Machine-learning estimates, not calculations

Formula	Method	Remark	Interface separation energy [J/m²]
Imm2 Cu2SnTe3(010) on P63/mmc Zr2InN(0001)	ML-predicted r2SCAN+rVV10	-	2.51
indium antimonide (100) [F-43m] covered by silver subfluoride (10-10) [P-3m1]	ML-predicted r2SCAN+rVV10	this method failed a lab check: work of separation	1.13
Fd-3m Bi2Ir2O7(111) on R-3m Sr2NI(0001)	ML-predicted r2SCAN+rVV10	this method failed a lab check: work of separation	0.3
Fm-3m Co2FeAl(111) on P213 RuGe(100)	ML-predicted r2SCAN+rVV10	this method failed a lab check: work of separation	3.75
yttrium niobate (010) [C2/c] covered by scandium monogermanide (001) [Cmcm]	ML-predicted r2SCAN+rVV10	this method failed a lab check: work of separation	1.3
P-3m1 TiTe2(0001) on Pm-3m TmMg(100)	ML-predicted r2SCAN+rVV10	-	1.95
dimolybdenum carbide (010) [Pbcn] covered by molybdenum(100) [Im-3m]	ML-predicted r2SCAN+rVV10	-	4.95
titanium monoxide (20-1) [C2/m] covered by thorium(100) [Fm-3m]	ML-predicted r2SCAN+rVV10	-	1.84
Pnnm CrB4(100) on Pm-3m NbIr3(110)	ML-predicted r2SCAN+rVV10	-	5.03
R-3m Ti5Al2C3(0001) on I41md TaP(103)	ML-predicted r2SCAN+rVV10	-	4.22
barium magnesium tungstate (110) [Fm-3m] covered by tantalum disilicide (10-10) [P6422]	ML-predicted r2SCAN+rVV10	this method failed a lab check: work of separation	1.94
niobium monoboride (010) [Cmcm] covered by NiMnSb(110) [F-43m]	ML-predicted r2SCAN+rVV10	-	3.5